Machine-learning estimates, not calculations

The Be-on-C substitution next to H at an interstitial site in 4H-SiC was studied in ML-estimated HSE06 (remark: shallow levels aren't counted), where its transition level above valence band (0/-1) equals 0.88 eV.
A nearest-neighbor pair of a Li interstitial and an extra, interstitial Li atom in diamond cubic Si (Fd-3m) was studied in ML-HSE06 (remark: shallow levels aren't counted), where its thermodynamic +2/0 level above the valence band equals 0.96 eV.
Within surrogate HSE06, interstitial Mn directly beside substitutional In on the Ga site in alpha-GaN (remark: shallow levels aren't counted) is found to have a thermodynamic charge transition level (+1/0) from the valence band of 2.31 eV.
Within ML-predicted hybrid DFT (HSE06), interstitial vanadium next to substitutional Zn on the Si site in β-Si3N4 (remark: shallow levels aren't counted) is found to have an acceptor ionization energy (-/0) of 3.52 eV.
Interstitial O in the first coordination shell of Mn occupying one Hf site in monoclinic HfO2 was studied in estimated HSE06 (remark: shallow levels aren't counted), where its thermodynamic charge transition level (+1/0) from the valence band equals 1.13 eV.
C substituting for O beside Ba replacing a Zr atom in monoclinic ZrO2 was studied in estimated HSE06 (remark: shallow levels aren't counted), where its transition level above valence band (-2/-4) equals 4.21 eV.
Within ML-estimated HSE06, an extra, interstitial Cu atom next to a N_i interstitial in diamond (C) (remark: shallow levels aren't counted) is found to have a (+1/0) level measured from the valence band maximum of 1.4 eV.
C substituting for N next to substitutional Fe on the Al site in wurtzite AlN was studied in ML-HSE06 (remark: shallow levels aren't counted), where its +4/+1 level relative to the VBM equals 0.56 eV.
Na on the Ga sublattice as a nearest neighbour of substitutional C on the Ga site in β-Ga2O3 was studied in ML-HSE06 (remark: shallow levels aren't counted), where its location of ε(+2/+1) above the valence band edge equals 0.45 eV.
Within estimated HSE06, the nearest-neighbour pair of an empty Ti lattice site and Cd on the Ti sublattice in tetragonal SrTiO3 (remark: shallow levels aren't counted) is found to have a transition level above valence band (0/-2) of 1.01 eV.
Within ML-predicted HSE06, the Ge_Si-Cu_i pair in α-quartz SiO2 (remark: shallow levels aren't counted) is found to have a thermodynamic +1/-1 level above the valence band of 5.02 eV.
C on Al's site next to Si on Al's site in theta-Al2O3 was studied in ML-estimated HSE06 (remark: shallow levels aren't counted), where its (-2/-3) level measured from the valence band maximum equals 6.34 eV.
An extra, interstitial F atom paired with a H interstitial in zinc-blende GaP was studied in ML-predicted HSE06 (remark: shallow levels aren't counted), where its thermodynamic charge transition level (0/-2) from the valence band equals 1.99 eV.
A complex of Te in place of one O atom and a Ti_Hf substitution in hafnon, HfSiO4 was studied in surrogate HSE06 (remark: shallow levels aren't counted), where its transition level above valence band (+2/0) equals 1.9 eV.
Within ML-estimated HSE06, the O_i defect next to one Ag atom in place of a host La atom in hexagonal La2O3 (remark: shallow levels aren't counted) is found to have a ε(-2/-4) referenced to the valence band edge of 2.47 eV.
The Ca_Zr substitutional defect paired with Ge on the Hf sublattice at nearest-neighbour distance in Hf0.5Zr0.5O2 in hafnia's polar orthorhombic form, with Hf and Zr in alternate (001) planes was studied in ML-predicted HSE06 (remark: shallow levels aren't counted), where its transition level for 0/-2 relative to the VBM equals 1.38 eV.